At the ML-r2SCAN meta-GGA level, a Sr₃Li₄P₄(114) slab in Immm, no. 71 shows an ionization energy of 3.2 eV.